Estimates, from a fitted model

# ML-estimated volume per atom V₀ [Å³]; ML-estimated shear modulus G [GPa]
RbCo3P3Ag10F4: 16.6, 23
RbHgScS3: 25, 20
CrSF4: 14.6, 18
NaNbS3: 21, 18
O30Si13Sr4: 12.1, 63
SrCSePCl: 24, 14
NiH4O5N3 (#14): 9.8, 15
H5O8Se2Tm: 11.3, 18
ordered Ba1.5Ca0.5PbO3 (#164): 19.1, 36
Pb3S3O10: 14.0, 23
TlZn2S2: 22, 19
Ca2ScTiS6: 21, 35
NaAgC2N2O2: 14.7, 9
Ca3O5SYb2: 15.3, 55
K2CoSe2O6: 15.3, 22
Cs3FeO8V2: 18.3, 19
Eu2Nb2O7: 13.5, 68
SrCe2CF2: 21, 35
Ba3KNbO6: 17.8, 36
Hf1.85Zr0.15MnO5: 12.5, 76
Sr0.8Ba0.2Y2O4: 14.8, 66
Li2BaV2FeO8: 12.5, 41
EuNiMo3O8: 11.4, 72
Li4SnCs32Se4O16: 32, 7.0
Si6P2H8WO9: 13.4, 15
YBa2Si2Se2O4: 20, 31
CoC4NO5: 16.2, 13
YCd4Ga3O10: 13.1, 41
TiSeO4: 13.2, 31
K2Ca3GeF12: 14.4, 21
Hg2Ti2O7: 12.2, 48
PH3S3CF6: 14.8, 4.7